Compound & Theory & Remark & ε$_s$ \\
\hline
amorphous Si$_{0.73}$B$_{0.14}$La$_{0.13}$O$_{0.99}$N$_{0.58}$ & ML-r2SCAN & a learned potential made the glass & 8.0 \\
W$_{28}$N$_{39}$H$_{33}$ glass (2.355 g/cm3) & ML-r2SCAN & a learned potential made the glass & 12.2 \\
Ge$_{53}$As$_{17}$Se$_{22}$Te$_8$ glass & ML-r2SCAN & a learned potential made the glass & 22.4 \\
amorphous Si86B8Al6 oxide & ML-r2SCAN & a learned potential made the glass & 3.83 \\
75.8SnO$_2$–17.4In$_2$O$_3$–6.8Ga$_2$O$_3$ glass (mol%) & ML-r2SCAN & a learned potential made the glass & 14.8 \\
60.9In$_2$O$_3$–20.9Ga$_2$O$_3$–18.2ZnO glass (mol%) & ML-r2SCAN & a learned potential made the glass & 15.0 \\
97SiO$_2$–3ZrO$_2$ glass (mol%) & ML-r2SCAN & a learned potential made the glass & 3.92 \\
As$_{43}$O$_{51}$H$_6$ glass (2.248 g/cm3) & ML-r2SCAN & a learned potential made the glass & 10.6 \\
Hf$_{0.66}$Si$_{0.34}$O$_{0.412}$N$_{1.059}$ glass & ML-r2SCAN & a learned potential made the glass & 19.3 \\
As$_{18}$Ge$_{13}$Ti$_{45}$Se$_{24}$ glass & ML-r2SCAN & a learned potential made the glass & 18.1 \\
amorphous Sn54Ga26Zn13In7 oxide & ML-r2SCAN & a learned potential made the glass & 14.1 \\
80.2ZrO$_2$–19.8P$_2$O$_5$ glass (mol%) & ML-r2SCAN & a learned potential made the glass & 14.5 \\
amorphous Ta14Se79S7 & ML-r2SCAN & a learned potential made the glass & 10.9 \\
amorphous Si69Hf31 oxynitride with 43% N & ML-r2SCAN & a learned potential made the glass & 10.0 \\
38.9Ta$_2$O$_5$–33.3SrO–27.8TiO$_2$ glass (mol%) & ML-r2SCAN & a learned potential made the glass & 18.4 \\
72SiO$_2$–14.3B$_2$O$_3$–13.7GeO$_2$ glass (mol%) & ML-r2SCAN & a learned potential made the glass & 3.87 \\
45Ta$_2$O$_5$–38.5Lu$_2$O$_3$–16.5TiO$_2$ glass (mol%) & ML-r2SCAN & a learned potential made the glass & 17.5 \\
Si$_{0.52}$Al$_{0.48}$O$_{0.495}$N$_{0.843}$ glass & ML-r2SCAN & a learned potential made the glass & 8.8 \\
50.5Al$_2$O$_3$–29.7Lu$_2$O$_3$–19.8HfO$_2$ glass (mol%) & ML-r2SCAN & a learned potential made the glass & 11.7 \\
As$_{24}$Sb$_{18}$Te$_{43}$Se$_{15}$ glass & ML-r2SCAN & a learned potential made the glass & 29.9 \\
amorphous Sn71Hf14Zn9Ge6 oxide & ML-r2SCAN & a learned potential made the glass & 14.9 \\
81.7SiO$_2$–18.3Li$_2$O glass (mol%) & ML-r2SCAN & a learned potential made the glass & 5.22 \\
Sb$_{34}$As$_{31}$Se$_{31}$In$_4$ glass & ML-r2SCAN & a learned potential made the glass & 28.9 \\
67.7SiO$_2$–18.5TiO$_2$–11.3HfO$_2$–2.6K$_2$O glass (mol%) & ML-r2SCAN & a learned potential made the glass & 6.49 \\